{"formula": "AlPt₅", "sg": "P6̄2m, hexagonal", "xc": "ML-DFT-r2SCAN", "resistivity at 300 K [μΩ cm]": 28}
{"formula": "USiAs₄C₄", "sg": "Pmm2, orthorhombic", "xc": "ML-DFT-PBEsol", "resistivity at 300 K [μΩ cm]": 42}
{"formula": "HfZr₄Ge₄Ir₃", "sg": "Cmmm, orthorhombic", "xc": "ML-DFT-PBEsol", "resistivity at 300 K [μΩ cm]": 70}
{"formula": "Ta₂V₃Co", "sg": "R3̄m, rhombohedral", "xc": "ML-DFT-r2SCAN", "resistivity at 300 K [μΩ cm]": 39}
{"formula": "TiMn₄", "sg": "I4/m, tetragonal", "xc": "ML-DFT-r2SCAN", "resistivity at 300 K [μΩ cm]": 49}
{"formula": "Se₃In", "sg": "P6₃/mmc, hexagonal", "xc": "ML-DFT-PBEsol", "resistivity at 300 K [μΩ cm]": 40}
{"formula": "Y₇Sb₄C₆", "sg": "P222, orthorhombic", "xc": "ML-DFT-r2SCAN", "resistivity at 300 K [μΩ cm]": 64}
{"formula": "K3Ca8Fe3Si2P5", "sg": "I4mm", "xc": "ML-DFT-PBEsol", "resistivity at 300 K [μΩ cm]": 99}
{"formula": "ErHf3Nb3Ga4Ni", "sg": "C2/c", "xc": "ML-DFT-r2SCAN", "resistivity at 300 K [μΩ cm]": 99}
{"formula": "In₈ZrF₃", "sg": "R3̄m, rhombohedral", "xc": "ML-DFT-r2SCAN", "resistivity at 300 K [μΩ cm]": 48}
{"formula": "Ni₂FeGe", "sg": "P4/mmm, tetragonal", "xc": "ML-DFT-r2SCAN", "resistivity at 300 K [μΩ cm]": 35}
{"formula": "Mn₂Cu₂C", "sg": "P3̄m1, trigonal", "xc": "ML-DFT-r2SCAN", "resistivity at 300 K [μΩ cm]": 26}
{"formula": "ScAu₄Al₈", "sg": "I4/mmm, tetragonal", "xc": "ML-DFT-r2SCAN", "resistivity at 300 K [μΩ cm]": 20}
{"formula": "NbCuSi", "sg": "P6₃/mmc, hexagonal", "xc": "ML-DFT-r2SCAN", "resistivity at 300 K [μΩ cm]": 24}
{"formula": "Ni3PtAg4", "sg": "Pmmm", "xc": "ML-DFT-r2SCAN", "resistivity at 300 K [μΩ cm]": 6}
{"formula": "Sr₉Mg₂CuSi₇Pd₂", "sg": "I4/mcm, tetragonal", "xc": "ML-DFT-r2SCAN", "resistivity at 300 K [μΩ cm]": 113}